Estimated by a model fitted to DFT

Calculations on Na on Si's site next to a vacancy of N in beta-Si3N4 (space group P63/m) with estimated hybrid DFT (HSE06) yield a binding energy of the complex for neutral pair from neutral constituents (positive = bound) of 5.66 eV.
Calculations on migration of the Mo interstitial in monoclinic zirconia (space group P2₁/c) (charge state 0) with ML-hybrid DFT (HSE06) yield a migration barrier of 2.68 eV.
Calculations on a substitutional Ti impurity at the In site neighboring an interstitial N atom in InP (indium phosphide) with ML-predicted hybrid DFT (HSE06) yield a binding energy of the complex for neutral pair from neutral constituents (positive = bound) of 1.19 eV.
With ML-predicted hybrid DFT (HSE06), we obtain for a substitutional F impurity at the O site neighboring an interstitial Fe atom in alpha-alumina a binding energy of the complex for (F_{O}-Feᵢ)• from F_{O}• + Feᵢ× (positive = bound) of 0.39 eV.
Calculations on Cl on As's site next to Cu on Ga's site in zinc-blende GaAs (space group F-43m) with ML-estimated hybrid DFT (HSE06) yield a binding energy of the complex for E_F at the CBM (positive = bound) of 1.12 eV.
With estimated hybrid DFT (HSE06), we obtain for a substitutional Se impurity at the O site neighboring a vacant In site in bixbyite indium oxide a binding energy of the complex for (Se_{O}-Va_{In})• from Se_{O}• + Va_{In}× (positive = bound) of 4.87 eV.
With ML-hybrid DFT (HSE06), we obtain for a substitutional Al impurity at the Ga site neighboring a substitutional As impurity at the O site in monoclinic InGaZnO₄ (IGZO) (space group P2/m) (ordered arrangement of the alloy atoms) a binding energy of the complex for (Al_{Ga}-As_{O})× from Al_{Ga}× + As_{O}× (positive = bound) of -0.05 eV.
With ML-hybrid DFT (HSE06), we obtain for a substitutional As impurity at the N site neighboring an interstitial Cu atom in GaN (gallium nitride) a binding energy of the complex for (As_{N}-Cuᵢ)• from As_{N}× + Cuᵢ• (positive = bound) of 0.33 eV.
With ML-estimated hybrid DFT (HSE06), we obtain for F on O's site next to I on O's site in rutile SnO2 (space group P42/mnm) a binding energy of the complex for E_F at midgap (positive = bound) of -0.07 eV.
Calculations on Al on Ga's site next to interstitial C in zinc-blende GaSb (space group F-43m) with ML-hybrid DFT (HSE06) (remark: shallow levels aren't counted) yield a (0/-2) level's depth below the conduction band minimum of 0.06 eV.
Calculations on migration of the Fe interstitial in wurtzite beryllium oxide (space group P6₃mc) (charge state +2) with estimated DFT (r2SCAN) yield a migration barrier of 1.37 eV.
With ML-estimated hybrid DFT (HSE06), we obtain for a substitutional Nb impurity at the B site neighboring a substitutional S impurity at the N site in hexagonal boron nitride a binding energy of the complex for neutral pair from neutral constituents (positive = bound) of 2.15 eV.